crystal & space group & method & remark & result \\
\hline
Cu(100)/Bi$_2$Se$_3$ monolayer & - & ML-r²SCAN+rVV10 with HSE06 band edges & this method failed a lab check & φ$_{Bn}$ -0.80 eV \\
Ca$_2$AcNpP$_4$ & P2/m, #10 & ML-r²SCAN+rVV10 & - & valence-band hole effective mass 1.20 m₀ \\
IrPdAs$_4$ & P2$_1$/c, #14 & ML-r²SCAN+rVV10 & - & formation enthalpy -0.41 eV per atom \\
InNi/a-HfO$_2$ & - & ML-DFT-r2SCAN & a learned potential made the glass; this method failed a lab check & metal gate effective work function 4.01 eV \\
Ca$_3$Mg$_2$O$_2$P$_2$ & R-3m, #166 & ML-DFT-HSE06 & - & static relative permittivity 14.6 \\
CsRbSiSeO2 & C2/m & ML-r²SCAN+rVV10 & - & valence-band hole effective mass 4.2 m₀ \\
NaCeGa$_4$S$_8$ & Fddd, #70 & an ML model of an optimally tuned hybrid with spin-orbit coupling & - & predicted band gap E$_g$ 3.60 eV \\
HfS$_2$(0001)/La$_3$TaO$_7$(001) heterointerface, fit 2 & - & ML-r²SCAN+rVV10 with HSE06 band edges & - & ΔE$_v$ (HfS$_2$ relative to La$_3$TaO$_7$) -0.44 eV \\
a-Be$_{0.8}$Ta$_{0.2}$O$_{1.11}$P$_{0.12}$/SiGe & - & ML-r²SCAN with hybrid band edges & a learned potential made the glass; this method failed a lab check & CBO (barrier for electrons) 2.16 eV \\
Na$_2$Ba$_6$Ru$_2$V$_2$O$_{17}$ & P6$_3$/mmc, #194 & ML-DFT-r2SCAN & - & effective mass of electrons 9.6 m₀ \\
SrMnIn2 & P4/mmm & ML-DFT-r2SCAN & - & ω$_p$ 4.20 eV \\
C$_6$H$_5$Cu$_2$N$_5$ & P2$_1$/c, #14 & ML-DFT-HSE06 & - & optical permittivity ε$_{opt}$ 3.21 \\
Zn26CuO27 & F-43m & ML-DFT-r2SCAN & - & ε$_∞$ (r2SCAN) 4.62 \\
a-La$_{0.57}$Si$_{0.43}$O$_{1.334}$N$_{0.254}$ & - & ML-DFT-r2SCAN & a learned potential made the glass & ΔE$_{form}$ -3.09 eV per atom \\
Si$_{10}$H$_{12}$N$_2$NiO$_6$S$_2$ & P-1, #2 & ML-r²SCAN+rVV10 & - & valence-band hole effective mass 5.0 m₀ \\
Tl$_3$Y/a-ZrO$_2$ & - & ML-DFT-r2SCAN & a learned potential made the glass & unrelaxed W$_{ad}$ 1.74 J/m^2 \\